Estimates from a network trained on simulations for materials that may not exist:

cubic TiScMg$_{4}$ in F$\bar{4}$3m by ML-r2SCAN -> states at Fermi level 0.7 per eV per atom
tetragonal MnAs$_{2}$O$_{4}$ in P4$_{2}$/mbc by ML-r2SCAN+U and HSE06 -> electronic polarisability 12 Å³ per formula unit